Ba2Bi2As3 in I-4m2 was studied in ML-r2SCAN, where its CIELAB lightness equals 73.5. Ni5Cu in Cmmm was studied in ML-r2SCAN, where its energy width ΔE of the hyperbolic window equals 0.000 eV. V2Ge5Bi3P2 in Cmcm, no. 63 was studied in ML-r2SCAN, where its absorptive part ε2 of the interband dielectric function averaged from 800 to 2500 nm equals 31.7. Within ML-r2SCAN, RhSnZnLaS3O3 in I-4m2, no. 119 (at 300 K) is found to have a median group speed of heat-conducting phonon modes of 2.53 km s⁻¹. Within ML-r2SCAN+rVV10 shifted to the HSE06 gap, C4H18S2Au2 in Ima2, no. 46 is found to have an Abbe's number of 17.0. Li2Ti2Zr in C2/c, no. 15 was studied in ML-r2SCAN, where its N(EF) equals 0.642 per eV per atom. Sr2Tb3Al4Rh2 in Imm2 was studied in ML-r2SCAN, where its √⟨v_F²⟩ equals 3.29 ×10⁵ m/s. Within ML-r2SCAN, SnZnLi2S4 in Pmn2_1, no. 31 is found to have a ZPE of 44.8 meV per atom. Ga8Bi2O15 in P-1, no. 2 was studied in ML-r2SCAN shifted to the HSE06 gap, where its direct absorption onset at α = 10 μm⁻¹ equals 5.06 eV. Within ML-r2SCAN, GaCo2CrN in P4/mmm, no. 123 is found to have a R at λ = 450 nm of 44.0 %. Within ML-r2SCAN, Y8CTe3S3 in R-3m, no. 166 is found to have a maximum plasma frequency of 2.53 eV. Within ML-r2SCAN+rVV10 shifted to the HSE06 gap, YAt4 in C2/m, no. 12 is found to have an α_dir(589 nm) of 0.6 per μm. Within ML-r2SCAN, Y3SC2 in P-4m2, no. 115 is found to have a smallest intraband plasma frequency of 1.93 eV. CuCa2SnF8 in P-1, no. 2 was studied in ML-r2SCAN, where its vibrational Helmholtz energy A_vib at 100 K equals 40.6 meV per atom. In0.125Ga0.875As0.5625P0.4375/Ga0.8125Al0.1875As grown on In0.125Al0.875As(001) was studied in ML-HSE06 + spin-orbit coupling, where its predicted bandgap of In0.125Ga0.875As0.5625P0.4375 equals 1.38 eV. Rh3Ag2NiZr2Hf in Amm2, no. 38 was studied in ML-r2SCAN, where its lowest plasmon energy ħω_pl equals 11.6 eV.